# Properties predicted by machine learning for known or invented materials

Q: What does ML-r2SCAN give for strontium bromate [Cc, #9]?
A: The hydrostatic bulk modulus is 28 GPa.

Q: What does ML-r2SCAN give for AlCo₂FeSrZn₂ [P4/mmm, #123]?
A: The hydrostatic bulk modulus is 66 GPa.

Q: What does ML-r2SCAN+rVV10 give for C₁₂H₁₄Br₄N₂O₂U [P1̄, #2]?
A: The hydrostatic bulk modulus is 13 GPa.

Task: estimate the ML-r2SCAN+U result for F₆Fr₂KNi [I4/mmm, #139].
Answer: hydrostatic bulk modulus 41 GPa